Approximate values from a learned model for possibly hypothetical materials (not first-principles results).

With ML-r2SCAN with HSE06 band edges, we obtain for P_S in silver indium sulfide (I-42d, no. 122) (in the growth limit that most favours this defect) (remark: further charges may be stable) a formation energy with the Fermi level at midgap of 1.3 eV.

Calculations on Nᵢ in YCoN₃ (P6₃cm, no. 185) (in the growth limit that most favours this defect) with ML-r2SCAN with HSE06 band edges (remark: further charges may be stable) yield a formation energy with the Fermi level at midgap of 2.3 eV.

Calculations on Vac_Be in beryllium silicon nitride (P4₁2₁2, no. 92) (in the growth limit that most favours this defect) with ML-r2SCAN with HSE06 band edges (remark: further charges may be stable) yield a formation energy with the Fermi level at midgap of 2.8 eV.

With ML-r2SCAN with HSE06 band edges, we obtain for P on S's site in GdSiH3S5 (Pm) (in the growth that favours it most) (remark: further charges may be stable) a formation energy with the Fermi level at midgap of 2.2 eV.

Calculations on Ba_Cd in BaCdAsF (P4/nmm, no. 129) (in the growth limit that most favours this defect) with ML-r2SCAN with HSE06 band edges (remark: further charges may be stable) yield a formation energy with the Fermi level at midgap of 2.3 eV.

With ML-r2SCAN+rVV10 with HSE06 band edges, we obtain for Y_Th in β-thorium tetrachloride (in the growth limit that most favours this defect) (remark: further charges may be stable) a formation energy with the Fermi level at midgap of 0.1 eV.

With ML-r2SCAN with HSE06 band edges, we obtain for N_Sb in Ca₃Sb₄ (P6₃/m, no. 176) (in the growth limit that most favours this defect) (remark: further charges may be stable) a formation energy with the Fermi level at midgap of 2.4 eV.

With an ML model of the study of a defect (r2SCAN, against HSE06's band edges), we obtain for Al_Be in NaBe₂InSe₄ (I-4, no. 82) (remark: further charges may be stable) a defect formation energy at mid-gap under the most favorable growth conditions of 0.1 eV.

Calculations on interstitial Na in ScWN3 (R3c) with an ML model of the study of a defect (r2SCAN, against HSE06's band edges) (remark: further charges may be stable) yield a defect formation energy at mid-gap under the most favorable growth conditions of 2.0 eV.

Calculations on interstitial Na in Li2BaSnS4 (I-42m) with an ML model of the study of a defect (r2SCAN, against HSE06's band edges) (remark: further charges may be stable) yield a defect formation energy at mid-gap under the most favorable growth conditions of 0.8 eV.

Calculations on Se on Cd's site in HgCdSe2 (P-4m2) (in the growth that favours it most) with ML-r2SCAN+rVV10 with HSE06 band edges (remark: further charges may be stable) yield a formation energy with the Fermi level at midgap of 1.3 eV.

With ML-r2SCAN with HSE06 band edges, we obtain for Mn_Cu in CuGa₃As₂Se₂ (P-4m2, no. 115) (in the growth limit that most favours this defect) (remark: further charges may be stable) a formation energy with the Fermi level at midgap of 0.1 eV.

Calculations on Al_Ti in titanium dioxide (C2/m, no. 12) (in the growth limit that most favours this defect) with ML-r2SCAN with HSE06 band edges (remark: further charges may be stable) yield a formation energy with the Fermi level at midgap of 0.7 eV.

Calculations on Cr_Zr in Al₂Zr₂O₇ (Fd-3m, no. 227) (in the growth limit that most favours this defect) with ML-r2SCAN with HSE06 band edges (remark: further charges may be stable) yield a formation energy with the Fermi level at midgap of 0.7 eV.

Calculations on N_Se in La₄ZnO₄TeSe₂ (I-4m2, no. 119) with an ML model of the study of a defect (r2SCAN, against HSE06's band edges, with one trapped carrier's self-interaction removed) (remark: further charges may be stable) yield a defect formation energy at mid-gap under the most favorable growth conditions of 2.4 eV.

Calculations on Zn on Hf's site in PdHf2S4 (C2/m) (in the growth that favours it most) with ML-r2SCAN with HSE06 band edges (remark: further charges may be stable) yield a formation energy with the Fermi level at midgap of 1.5 eV.